Task: estimate the ML-r2SCAN meta-GGA result for Co3O2Cl5 [Pnnm].
Answer: formation energy from the elements -0.96 eV per atom

Q: What does ML-HSE06 hybrid DFT give for Ca8Nd15AuO32 [C2/m] (remark: 4f levels left out)?
A: The predicted VBM–CBM gap is 2.81 eV.

Task: estimate the ML-r2SCAN meta-GGA result for C in Al at 450 K.
Answer: segregation free energy at grain boundaries (ΔF_seg) -0.51 eV

Task: estimate the ML-r²SCAN+rVV10 result for the A-type sesquioxide-structured La2O3 (0001)–TiN (001) interface (remark: this method failed a lab check).
Answer: work of separation 0.93 J m⁻²

Task: estimate the ML-HSE06 hybrid DFT result for Y7ScS7O [I4mm].
Answer: predicted VBM–CBM gap 0.00 eV

Task: estimate the ML-HSE06 hybrid DFT result for Ca2GeTe2Se2 [P2_1/m].
Answer: predicted VBM–CBM gap 0.81 eV

Task: estimate the ML-r²SCAN+rVV10 with HSE06 band edges result for fluorine at the oxygen position (F_{O}) in CsK3Bi2O5 [Cm] (remark: further charges may be stable).
Answer: ε(+/0) − Ev 2.52 eV

Q: What does ML-r2SCAN meta-GGA give for Zn3Si on amorphous ZrO2 (remark: a learned potential made the glass)?
A: The work per unit area to separate the interface without relaxation is 1.15 J m⁻².

Q: What does ML-r²SCAN+rVV10 with HSE06 band edges give for monolayer PtS2 on Cd(0001) (remark: this method failed a lab check)?
A: The Schottky barrier to the conduction band is 0.62 eV.

Q: What does ML-HSE06 + spin-orbit coupling give for the GaSb0.25As0.75/InP0.1875As0.8125 heterojunction on InAs(001) (remark: this method failed a lab check)?
A: The valence band offset of GaAs0.75Sb0.25 with respect to InAs0.8125P0.1875 is 0.48 eV.

Q: What does ML-r2SCAN meta-GGA give for Sc5VN6 [C2/m]?
A: The K0 is 220 GPa.

Task: estimate the ML-r²SCAN+rVV10 result for bilayer Al2Ge4O11 (remark: this method failed a lab check).
Answer: work of separation 0.335 J m⁻²

Task: estimate the ML-r2SCAN meta-GGA result for Ca2Pt3Sn5 (2 1 0) [Pnma].
Answer: r²SCAN adsorption energy of H -0.19 eV

Task: estimate the ML-r²SCAN+rVV10 result for Hg4Sb4Se3S9 [R-3] (remark: without LO-TO splitting).
Answer: ω_max(Γ) 329 cm^-1

Task: estimate the ML-r2SCAN meta-GGA result for glassy Si0.79Y0.21O1.01N0.59 (remark: a learned potential made the glass).
Answer: ΔEf -2.33 eV per atom

Task: estimate the ML-r²SCANh result for Rb4OsO4 [I4/m].
Answer: predicted VBM–CBM gap 2.10 eV

Task: estimate the ML-r²SCAN+rVV10 result for Ba2Sb3 [P21/c] (temperature: 300).
Answer: average lattice thermal conductivity κL at room temperature without isotope scattering (Boltzmann transport equation, r2SCAN) 0.87 W/(m·K)

Q: What does ML-HSE06 hybrid DFT give for YInPO (01-15) [R-3m] (from the bulk band edges)?
A: The ionization potential is 4.42 eV.

Task: estimate the ML-r²SCAN+rVV10 result for I4/mcm Ta5Si3(101) on Pnma TiSi(001) (remark: this method failed a lab check).
Answer: work of separation 3.68 J m⁻²

Task: estimate the ML-r²SCAN+rVV10 with HSE06 band edges result for the fluorite-structured ThO2 (110)–Au (111) interface.
Answer: Schottky barrier to the conduction band 4.31 eV

Task: estimate the ML-r²SCAN+rVV10 result for KYMg2S4 (10-14) [P-3m1].
Answer: specific surface energy 0.64 J m⁻²

Task: estimate the ML-PBE0 result for Zn3SrLa8F32 [P1] (remark: without LO-TO splitting).
Answer: ω_max(Γ) 480 cm^-1

Task: estimate the ML-r2SCAN meta-GGA result for glassy In7Te20Se66S7 (at.%) (remark: a learned potential made the glass).
Answer: total dielectric constant (electronic + ionic) 16.9

Task: estimate the ML-r²SCAN+rVV10 result for Tl2Te3O7 [P-1].
Answer: static dielectric constant κ 21.4